Crystal	Space group	Theory	Cohesive energy with spin-orbit coupling [eV/atom]
Ca2Ni3IrGe4	P4mm	ML-r2SCAN	4.5